Formula, Method, Remark, Electron Schottky barrier [eV]
1L-MoSSe (Se side down) contacted by Au(111), ML-r²SCAN+rVV10 with HSE06 band edges, this method failed a lab check, 0.92
monolayer SnSe on Pb(110), ML-r²SCAN+rVV10 with HSE06 band edges, this method failed a lab check, 0.60
1L-HfSe2 contacted by PdTe2, ML-r²SCAN+rVV10 with HSE06 band edges, this method failed a lab check, 0.27
1L-phosphorene contacted by Ti2CCl2, ML-r²SCAN+rVV10 with HSE06 band edges, this method failed a lab check, 0.81
1L-GaTe contacted by Tl(0001), ML-r²SCAN+rVV10 with HSE06 band edges, this method failed a lab check, 0.34
1L-MoS2 contacted by NbC(100), ML-r²SCAN+rVV10 with HSE06 band edges, this method failed a lab check, 0.19
monolayer SnS2 on ZrN(100), ML-r²SCAN+rVV10 with HSE06 band edges, this method failed a lab check, 0.18
monolayer HfSe2 on 1T-TaS2, ML-r²SCAN+rVV10 with HSE06 band edges, this method failed a lab check, 0.46
1L-HfS2 contacted by Sc(10-10), ML-r²SCAN+rVV10 with HSE06 band edges, this method failed a lab check, 0.46
1L-ZrSe2 contacted by Td-WTe2, ML-r²SCAN+rVV10 with HSE06 band edges, this method failed a lab check, 0.22
1L-Bi2Te3 contacted by Sb(01-12), ML-r²SCAN+rVV10 with HSE06 band edges, this method failed a lab check, -0.62
1L-HfS2 contacted by HfTe2, ML-r²SCAN+rVV10 with HSE06 band edges, this method failed a lab check, 0.26
1L-GaS contacted by NiSi2(110), ML-r²SCAN+rVV10 with HSE06 band edges, this method failed a lab check, 1.08
monolayer PdSe2 on Al(100), ML-r²SCAN+rVV10 with HSE06 band edges, this method failed a lab check, 1.07
1L-GaTe contacted by Ti3C2Cl2, ML-r²SCAN+rVV10 with HSE06 band edges, this method failed a lab check, 1.04
1L-SnO contacted by Pt3Sn(111), ML-r²SCAN+rVV10 with HSE06 band edges, this method failed a lab check, 1.53